Estimated by a model fitted to DFT

We ran ML-predicted r2SCAN+rVV10 on indium phosphide (110) (F-43m)/magnesium germanium arsenide (001) (I-42d) and found that its work of separation is 1.3 J/m². When YZn(100) (Pm-3m)/LiTl(100) (Pm-3m) is calculated with ML-predicted r2SCAN+rVV10, the work of separation is 2.48 J/m². When nickel(111)/lead tungstate (001) is calculated with ML-predicted r2SCAN+rVV10 (remark: this method failed a lab check: a work of adhesion's change between two substrates), the work of separation is 0.96 J/m². We ran ML-predicted r2SCAN+rVV10 on Fm-3m Co(100) on Cmcm CrB(010) and found that its work of separation is 5.07 J/m². We ran ML-predicted r2SCAN+rVV10 on vanadium(111) (Im-3m)/YPt2(111) (Fd-3m) and found that its work of separation is 4.39 J/m². When Pm-3m RuAl(110) on Fddd TiGe2(010) is calculated with ML-predicted r2SCAN+rVV10, the work of separation is 3.42 J/m². We ran ML-predicted r2SCAN+rVV10 on Fm-3m GeTe(100) on P-3m1 Hf2N2S(0001) and found that its work of separation is 0.69 J/m². We ran ML-predicted r2SCAN+rVV10 on P2/c ScTaO4(010) on Fm-3m BaTe(100) and found that its work of separation is 1.04 J/m².